Q: What does ML-r2SCAN give for AuRhSi [Pnma]?
A: The absorption of a small sphere in water (700 to 1350 nm) is 5.06 μm²/μm³.

Task: estimate the ML-r2SCAN result for CaAu6Zn6 [P6/mmm].
Answer: absorption of a small sphere in water (700 to 1350 nm) 2.47 μm²/μm³

Task: estimate the ML-r2SCAN result for Cu6La12Sn15Zr2 [I4/mmm].
Answer: absorption of a small sphere in water (700 to 1350 nm) 5.16 μm²/μm³

Q: What does ML-r2SCAN give for HfZr3Pt2 [P4mm]?
A: The absorption of a small sphere in water (700 to 1350 nm) is 4.32 μm²/μm³.

Q: What does ML-r2SCAN give for Ir2Mn3Rh3Si [P-62m]?
A: The absorption of a small sphere in water (700 to 1350 nm) is 3.73 μm²/μm³.

Task: estimate the ML-r2SCAN result for Bi2GaNa6 [C2/m].
Answer: absorption of a small sphere in water (700 to 1350 nm) 5.36 μm²/μm³

Q: What does ML-r2SCAN give for Ag5Ca2CuPd4 [P-6]?
A: The absorption of a small sphere in water (700 to 1350 nm) is 6.06 μm²/μm³.

Task: estimate the ML-r2SCAN result for Ga2Pd8Si [C2/m].
Answer: absorption of a small sphere in water (700 to 1350 nm) 5.60 μm²/μm³

Task: estimate the ML-r2SCAN result for Ga2SbIn [Fm-3m].
Answer: absorption of a small sphere in water (700 to 1350 nm) 1.33 μm²/μm³

Task: estimate the ML-r2SCAN result for Ag3Au2Pd8ZnZr6 [Cm].
Answer: absorption of a small sphere in water (700 to 1350 nm) 5.48 μm²/μm³

Task: estimate the ML-r2SCAN result for CCoNd2 [Immm].
Answer: absorption of a small sphere in water (700 to 1350 nm) 6.61 μm²/μm³

Task: estimate the ML-r2SCAN result for NSc2 [Pnma].
Answer: absorption of a small sphere in water (700 to 1350 nm) 8.8 μm²/μm³